Machine-learning estimates, not calculations

surrogate HSE06 hybrid DFT run on AlN, pair made of O replacing N and Sn replacing Al (ON–SnAl) finished: complex binding energy for (O_N-Sn_Al)^•• from O_N^• + Sn_Al^• (> 0 is attractive) = -0.88 eV
ML-predicted HSE06 hybrid DFT run on alpha-Al2O3 (R-3c), B on Al's site next to La on Al's site finished: complex binding energy for EF at midgap (> 0 is attractive) = 0.63 eV
surrogate HSE06 hybrid DFT run on monoclinic InGaZnO4 (P2/m), pair made of Al replacing Zn and Re replacing In (AlZn–ReIn), an ordered alloy finished: complex binding energy for (Al_Zn-Re_In)^•••• from Al_Zn^• + Re_In^••• (> 0 is attractive) = -0.87 eV
estimated HSE06 hybrid DFT run on 4H-SiC, pair made of Sn replacing Si and an interstitial Li atom (Sn_Si–Li_i) finished: complex binding energy for EF at the CBM (> 0 is attractive) = 0.34 eV